tetragonal NbAs (101) on top of trigonal SnSe₂ (0001)
functional: ML-r2SCAN+rVV10
interfacial dipole: -1.07 eV

hexagonal TaB₂ (101̄1) on top of tetragonal PbTiO₃ (100)
functional: ML-r2SCAN+rVV10
interfacial dipole: 0.61 eV

Cmc21 Rb2S3(100) on Ia-3 In2O3(110)
functional: ML-r2SCAN+rVV10
interfacial dipole: -0.04 eV

monoclinic ZrTe₃ (001) on top of rhombohedral NaLuS₂ (101̄4), coincidence cell 2
functional: ML-r2SCAN+rVV10
interfacial dipole: -0.08 eV

hexagonal SrTa₄O₁₁ (101̄2) on top of 4H SiC (112̄0)
functional: ML-r2SCAN+rVV10
interfacial dipole: -0.95 eV

tetragonal AgAlS₂ (101) on top of rhombohedral Bi₂Te₃ (0001)
functional: ML-r2SCAN+rVV10
interfacial dipole: 0.75 eV

tetragonal Ba₂SnO₄ (001) on top of X₁-La₂SiO₅ (100)
functional: ML-r2SCAN+rVV10
interfacial dipole: -0.52 eV

tetragonal CuAlS₂ (110) on top of tetragonal SnO₂ (100)
functional: ML-r2SCAN+rVV10
interfacial dipole: -0.31 eV

Pm-3m SrTiO3(110) on I222 Ag2BaSnS4(001)
functional: ML-r2SCAN+rVV10
interfacial dipole: -0.29 eV

cubic ZrC (100) on top of zinc-blende BeTe (110)
functional: ML-r2SCAN+rVV10
interfacial dipole: -0.56 eV

trigonal MgBr₂ (0001) on top of zinc-blende BeTe (110)
functional: ML-r2SCAN+rVV10
interfacial dipole: -0.04 eV

hexagonal WC (112̄0) on top of rhombohedral Fe₂O₃ (011̄2)
functional: ML-r2SCAN+rVV10
interfacial dipole: 0.22 eV